Mn2FeCo in P4/mmm, No. 123 by ML-r²SCAN, quasi-harmonic to first order => direction-averaged linear expansion coefficient αL(300 K) computed with the r2SCAN functional 12.1 ×10⁻⁶ K⁻¹
CsN3O4 in P21/c, No. 14 by ML-r2SCAN => electron effective mass m* 22.4 m_0